Machine-learning estimates, not calculations

Task: estimate the surrogate r2SCAN+rVV10 result for the MoSi$_2$(001) (I4/mmm)/ZnF$_2$(100) (P4$_2$/mnm) interface (remark: this method failed a lab check: work of separation).
Answer: work of separation 1.65 J m⁻²

Task: estimate the surrogate r2SCAN+rVV10 result for the VNi$_3$(001) (I4/mmm)/Ba$_3$As$_{14}$(010) (P2$_1$/c) interface (remark: this method failed a lab check: work of separation).
Answer: work of separation 2.71 J m⁻²

Task: estimate the surrogate r2SCAN+rVV10 result for the Ni$_2$In$_3$(0001) (P-3m1)/CsPbBr$_3$(010) (Pnma) interface (remark: this method failed a lab check: work of separation).
Answer: work of separation 0.59 J m⁻²

Q: What does surrogate r2SCAN+rVV10 give for the Ta(100) (Im-3m)/TbMg(110) (Pm-3m) interface?
A: The work of separation is 2.51 J m⁻².

Task: estimate the surrogate r2SCAN+rVV10 result for the Sb$_2$S$_3$(101) (Pnma)/Ga$_2$Te$_5$(101) (I4/m) interface.
Answer: work of separation 0.28 J m⁻²

Q: What does surrogate r2SCAN+rVV10 give for the Ag(100) (Fm-3m)/RbNdS$_2$(10-11) (R-3m) interface (remark: this method failed a lab check: work of separation)?
A: The work of separation is 0.5 J m⁻².

Q: What does surrogate r2SCAN+rVV10 give for the Cu$_3$Au(111) (Pm-3m)/YbHg(110) (Pm-3m) interface?
A: The work of separation is 2.46 J m⁻².

Task: estimate the surrogate r2SCAN+rVV10 result for the Li(110) (Im-3m)/Ba$_2$CaWO$_6$(112) (I4/m) interface (remark: this method failed a lab check: work of separation).
Answer: work of separation 1.55 J m⁻²

Task: estimate the surrogate r2SCAN+rVV10 result for Pm-3n V3Sn(100) on P4132 Ta3Al2C(100).
Answer: work of separation 4.79 J m⁻²

Q: What does surrogate r2SCAN+rVV10 give for Pm-3m Cu3Au(100) on P4/nmm CuMnAs(100)?
A: The work of separation is 2.64 J m⁻².

Q: What does surrogate r2SCAN+rVV10 give for the ScNi$_2$(100) (Fd-3m)/ErSb(100) (Fm-3m) interface?
A: The work of separation is 2.2 J m⁻².

Q: What does surrogate r2SCAN+rVV10 give for the LuS(100) (Fm-3m)/WS$_2$(0001) (P6$_3$/mmc) interface (remark: this method failed a lab check: work of separation)?
A: The work of separation is 0.89 J m⁻².

Q: What does surrogate r2SCAN+rVV10 give for the ZnGa$_2$O$_4$(111) (Fd-3m)/CaMg$_2$N$_2$(0001) (P-3m1) interface?
A: The work of separation is 2.56 J m⁻².

Q: What does surrogate r2SCAN+rVV10 give for the AlP(111)A (F-43m)/Cu$_2$MgSiSe$_4$(010) (Pmn2$_1$) interface?
A: The work of separation is 0.8 J m⁻².

Q: What does surrogate r2SCAN+rVV10 give for the MnO$_2$(110) (P4$_2$/mnm)/PbS(100) (Fm-3m) interface?
A: The work of separation is 0.9 J m⁻².

Task: estimate the surrogate r2SCAN+rVV10 result for the W$_2$C(101) (Pbcn)/BaSe$_3$(100) (P-42$_1$m) interface (remark: this method failed a lab check: work of separation).
Answer: work of separation 2.91 J m⁻²